Machine-learning estimates, not calculations

crystal & functional & remark & work of separation [J/m²] \\
\hline
bcc Mo (110)/cubic TiW (111) [bcc (111)] interface & estimated r2SCAN+rVV10 & - & 4.77 \\
R-3m Y2C(0001) on Pnma BaBr2(101) & estimated r2SCAN+rVV10 & this method failed a lab check: work of separation & 0.81 \\
tetragonal HfH2 (112)/cubic OsSi (100) interface & estimated r2SCAN+rVV10 & this method failed a lab check: work of separation & 3.7 \\
F-43m VFeSb(110) on P21/c LaTaO4(100) & estimated r2SCAN+rVV10 & - & 1.26 \\
P63/mcm Hf5Si3(10-10) on R3m NiS(02-21) & estimated r2SCAN+rVV10 & - & 3.65 \\
tetragonal CoPt (001)/orthorhombic LaOS (110) interface & estimated r2SCAN+rVV10 & this method failed a lab check: work of separation & 1.62 \\
cubic LaPd3 (111)/fcc Ni (100) interface & estimated r2SCAN+rVV10 & - & 3.2 \\
P63/mmc Ti2AlN(0001) on Pa-3 PdSb2(111) & estimated r2SCAN+rVV10 & - & 3.38 \\
trigonal BaMg2Sb2 (0001)/hexagonal SrCuAs (0001) interface & estimated r2SCAN+rVV10 & - & 1.25 \\
cubic NaBr (100)/cubic SrO (100) interface & estimated r2SCAN+rVV10 & - & 0.38 \\
Fm-3m BaF2(110) on F-43m LiAlSi(110) & estimated r2SCAN+rVV10 & - & 0.97 \\
tetragonal Pt3Ge (101)/cubic Fe (111) interface & estimated r2SCAN+rVV10 & - & 4.02 \\
WC-type MoP (10-11)/hexagonal AuSn (10-10) interface & estimated r2SCAN+rVV10 & - & 2.07 \\
L12 Ni3Si (100)/orthorhombic Ru2Si (100) interface & estimated r2SCAN+rVV10 & - & 4.65 \\
cubic YH2 (111)/L12 Ni3Si (111) interface & estimated r2SCAN+rVV10 & - & 2.51 \\
cubic K2PdCl6 (111)/hexagonal BN (0001) interface & estimated r2SCAN+rVV10 & - & 0.32 \\
Zr(0001) on ZnO(10−10) (wurtzite structure) & estimated r2SCAN+rVV10 & this method failed a lab check: a work of adhesion's change between two substrates & 2.81 \\
α-Pt2Si (101)/orthorhombic YSi (111) interface & estimated r2SCAN+rVV10 & - & 2.93 \\
P42/mnm TaO2(110) on P63/mmc Be(10-10) & estimated r2SCAN+rVV10 & - & 1.7 \\
tetragonal SrO2 (001)/rhombohedral Bi2Se3 (0001) interface & estimated r2SCAN+rVV10 & - & 0.31 \\
Fm-3m NiSi2(110) on F-43m BeSe(110) & estimated r2SCAN+rVV10 & this method failed a lab check: work of separation & 0.56 \\
tetragonal TiH2 (112)/orthorhombic CaTi2O4 (021) interface & estimated r2SCAN+rVV10 & - & 2.74 \\
Fd-3m TiW(111) [bcc (111)] on Cmce Ga(001) & estimated r2SCAN+rVV10 & - & 4.17 \\
TaN (11-20) (P-62m)/orthorhombic Te2SO7 (010) interface & estimated r2SCAN+rVV10 & this method failed a lab check: work of separation & 0.4 \\